Machine-learning estimates, not calculations

Calculations on the hexagonal YCo$_5$(0001)/hexagonal Na$_3$As(10$\bar{1}$0) interface with surrogate r2SCAN+rVV10 (remark: this method failed a lab check: work of separation) yield a work of separation (WoS) of 1.86 J m⁻².
Calculations on the trigonal PdTe$_2$(0001)/cubic Na$_2$O(111) interface with surrogate r2SCAN+rVV10 (remark: this method failed a lab check: work of separation) yield a work of separation (WoS) of 0.49 J m⁻².
Calculations on lithium niobate-type LiTaO$_3$(11$\bar{2}$0) covered by Sc(0001) with surrogate r2SCAN+rVV10 (remark: this method failed a lab check: a work of adhesion's change between two substrates) yield an interfacial cleavage energy of 2.61 J m⁻².
With surrogate r2SCAN+rVV10, we obtain for the cubic Al(110)/cubic Ge(110) interface (remark: this method failed a lab check: work of separation) a work of separation (WoS) of 1.76 J m⁻².
Calculations on thortveitite-type Y$_2$Si$_2$O$_7$(111) covered by Ga(010) with surrogate r2SCAN+rVV10 (remark: this method failed a lab check: a work of adhesion's change between two substrates) yield an interfacial cleavage energy of 0.62 J m⁻².
Calculations on P63/mmc C(0001) on R-3c Zr3O(0001) with surrogate r2SCAN+rVV10 yield a work of separation (WoS) of 1.51 J m⁻².
Calculations on I4/mcm Hf2Ge(101) on P6/mmm HfB2(11-20) with surrogate r2SCAN+rVV10 yield a work of separation (WoS) of 3.8 J m⁻².
Calculations on the tetragonal CrO$_2$(110)/orthorhombic V$_3$B$_4$(001) interface with surrogate r2SCAN+rVV10 yield a work of separation (WoS) of 3.61 J m⁻².
Calculations on the orthorhombic Ir$_3$Si$_4$(100)/cubic Ag(111) interface with surrogate r2SCAN+rVV10 yield a work of separation (WoS) of 2.22 J m⁻².
With surrogate r2SCAN+rVV10, we obtain for the rhombohedral Sb(0001)/tetragonal TiSb$_2$(110) interface a work of separation (WoS) of 0.83 J m⁻².
With surrogate r2SCAN+rVV10, we obtain for the tetragonal Sn(100)/hexagonal ScB$_2$(11$\bar{2}$0) interface a work of separation (WoS) of 2.24 J m⁻².
Calculations on the tetragonal PdHg(101)/hexagonal Ru(10$\bar{1}$1) interface with surrogate r2SCAN+rVV10 yield a work of separation (WoS) of 3.32 J m⁻².
Calculations on P-3m1 Ta2C(01-11) on I4/mmm Y2BiO2(103) with surrogate r2SCAN+rVV10 yield a work of separation (WoS) of 1.97 J m⁻².
With surrogate r2SCAN+rVV10, we obtain for the tetragonal Pt$_3$Ge(101)/cubic Cr(100) interface a work of separation (WoS) of 3.91 J m⁻².
Calculations on the hexagonal NbN(10$\bar{1}$0)/cubic TmIn$_3$(110) interface with surrogate r2SCAN+rVV10 yield a work of separation (WoS) of 1.94 J m⁻².
Calculations on MnP-type PtSi(111) covered by NiAl(110) with surrogate r2SCAN+rVV10 (remark: this method has passed no lab check, and failed one on pairs that react) yield an interfacial cleavage energy of 2.84 J m⁻².
With surrogate r2SCAN+rVV10, we obtain for I4/mmm ZrH2(112) on Fm-3m Ac(110) a work of separation (WoS) of 1.49 J m⁻².
Calculations on Fm-3m Ir(111) on Pm-3m NdHg(110) with surrogate r2SCAN+rVV10 yield a work of separation (WoS) of 3.53 J m⁻².
With surrogate r2SCAN+rVV10, we obtain for the hexagonal Lu(0001)/monoclinic Ni$_3$Sn$_4$(20$\bar{1}$) interface a work of separation (WoS) of 3.11 J m⁻².
With surrogate r2SCAN+rVV10, we obtain for the cubic Nb(110)/rhombohedral Bi$_2$Te$_3$(0001) interface (remark: this method failed a lab check: work of separation) a work of separation (WoS) of 2.11 J m⁻².
Calculations on Ag(111) on SrVO3(110) (cubic perovskite structure) with surrogate r2SCAN+rVV10 (remark: this method has passed no lab check, and failed one on pairs that react) yield an interfacial cleavage energy of 0.78 J m⁻².
Calculations on the cubic Mo$_3$Al$_2$C(100)/cubic Au(110) interface with surrogate r2SCAN+rVV10 yield a work of separation (WoS) of 3.11 J m⁻².
With surrogate r2SCAN+rVV10, we obtain for R-3m Ti8C5(01-12) on Imm2 Cu2SnTe3(010) a work of separation (WoS) of 1.7 J m⁻².
With surrogate r2SCAN+rVV10, we obtain for the tetragonal SnO$_2$(100)/tetragonal Sr$_4$P$_2$O(001) interface a work of separation (WoS) of 1.3 J m⁻².
With surrogate r2SCAN+rVV10, we obtain for TiAl-terminated antiperovskite-type Ti$_3$AlC(111) covered by Al(111) (remark: this method has passed no lab check, and failed one on pairs that react) an interfacial cleavage energy of 3.23 J m⁻².
With surrogate r2SCAN+rVV10, we obtain for rock salt-type VN(001) covered by Sr(111) (remark: this method has passed no lab check, and failed one on pairs that react) an interfacial cleavage energy of 1.32 J m⁻².
Calculations on the cubic HfIr$_3$(110)/tetragonal V$_3$S(110) interface with surrogate r2SCAN+rVV10 yield a work of separation (WoS) of 4.46 J m⁻².
With surrogate r2SCAN+rVV10, we obtain for the GaSe(0001) (P$\bar{6}$m2)/orthorhombic AlInN$_2$(110) [wurtzite (10-10)] interface a work of separation (WoS) of 0.42 J m⁻².
With surrogate r2SCAN+rVV10, we obtain for Fm-3m LaS(100) on Pnma ZrPtGe(001) a work of separation (WoS) of 2.1 J m⁻².
With surrogate r2SCAN+rVV10, we obtain for the cubic Ca$_4$Al$_6$O$_{13}$(100)/tetragonal KGa$_3$(112) interface a work of separation (WoS) of 0.81 J m⁻².
Calculations on the orthorhombic HfSi(001)/tetragonal RbAlF$_4$(001) interface with surrogate r2SCAN+rVV10 (remark: this method failed a lab check: work of separation) yield a work of separation (WoS) of 0.16 J m⁻².
Calculations on the trigonal TiSe$_2$(0001)/rhombohedral Sr$_2$NBr(0001) interface with surrogate r2SCAN+rVV10 (remark: this method failed a lab check: work of separation) yield a work of separation (WoS) of 0.14 J m⁻².